Output of a DFT surrogate for possibly hypothetical materials (not first-principles results).

Calculations on a neutral tellurium monovacancy in BaPdTe in P2₁3 (Te-rich limit) with ML-r2SCAN yield a formation energy of 3.43 eV.
Calculations on a neutral Pt vacancy in PtGa2SiS6 in C2/m (Pt-rich) with ML-r2SCAN yield a formation energy of 1.98 eV.
Calculations on a neutral hafnium monovacancy in YHf₆Mn₇Ge₇ in R3 (Hf-rich limit) with ML-r2SCAN yield a formation energy of 2.30 eV.
With ML-r2SCAN, we obtain for a neutral gallium monovacancy in Mg₂GaS in P6₃/mmc (Ga-rich limit) a formation energy of 0.71 eV.
With ML-HSE06, we obtain for a neutral O vacancy in AcLaB2O6 in P2/m (O-rich) a formation energy of 6.14 eV.
With ML-r2SCAN, we obtain for a neutral oxygen monovacancy in Lu₂SO₆ in P4₂/mnm (O-rich limit) a formation energy of 3.43 eV.
Calculations on a neutral Zn vacancy in NiZn6 in Cmcm (Zn-rich) with ML-r2SCAN yield a formation energy of 0.53 eV.
Calculations on a neutral C vacancy in Pr3AlC in Pm-3m (C-rich) with ML-r2SCAN yield a formation energy of 0.50 eV.
With ML-r2SCAN, we obtain for a neutral Ge vacancy in TiInHf2Ge2 in P63/mmc (Ge-rich) a formation energy of 3.05 eV.
Calculations on a neutral zirconium monovacancy in ScZrPd₂Si₂ in P3̄m1 (Zr-rich limit) with ML-r2SCAN yield a formation energy of 3.49 eV.
Calculations on a neutral copper monovacancy in PdCu₂Pt in P4/mmm (Cu-rich limit) with ML-r2SCAN yield a formation energy of 1.32 eV.
With ML-r2SCAN, we obtain for a neutral titanium monovacancy in Zr₂TiN₄ in Pbam (Ti-rich limit) a formation energy of 8.24 eV.
With ML-r2SCAN, we obtain for a neutral uranium monovacancy in UPt₇Zn₂ in C2/m (U-rich limit) a formation energy of 4.62 eV.
Calculations on a neutral fluorine monovacancy in SrAu(CO₃)F₂ in Pbcm (F-rich limit) with ML-r2SCAN yield a formation energy of 3.90 eV.
Calculations on a neutral indium monovacancy in SrPd₄In₂Al in R3̄m (In-rich limit) with ML-r2SCAN yield a formation energy of 1.89 eV.
With ML-r2SCAN, we obtain for a neutral iridium monovacancy in Y₄ZnSiIr in I4̄3m (Ir-rich limit) a formation energy of 2.96 eV.